| Crystal | Theory | Remark | Static dielectric constant |
|---|---|---|---|
| amorphous zinc tin gallium oxide (Sn/(Zn+Sn+Ga) = 0.3, Ga/(Zn+Sn+Ga) = 0.24) | ML-r²SCAN | a learned potential made the glass | 13.7 |
| amorphous B36H32P29N3 at 1.783 g/cm³ | ML-r²SCAN | a learned potential made the glass | 8.8 |
| amorphous Al53Ag47 | ML-r²SCAN | a learned potential made the glass | 15.9 |
| amorphous lanthanum niobium hafnium oxide (Nb/(La+Nb+Hf) = 0.38, Hf/(La+Nb+Hf) = 0.05) | ML-r²SCAN | a learned potential made the glass | 23.2 |